Compound; Space group; Functional; Formation enthalpy [eV per atom]
PuIrGeO; P4/nmm; ML-r2SCAN meta-GGA; -1.75
rhombohedral Hf4GeIr3; No. 166; ML-r2SCAN meta-GGA; -0.82
KTi2MnF7; Pna21; ML-r2SCAN meta-GGA; -3.29
tetragonal Ag2MgAsS4; No. 82; ML-r2SCAN meta-GGA; -0.42
trigonal HgCdMg(SeH)Se2Cl; No. 156; ML-HSE06+D3; -0.75
monoclinic ordered Mg0.2Zn0.8O2; No. 4; ML-r2SCAN+U; -1.10
orthorhombic ordered SiSe0.5S1.5; No. 66; ML-r2SCAN+rVV10; -0.67
triclinic FrCoF4; No. 2; ML-r2SCAN+U; -2.49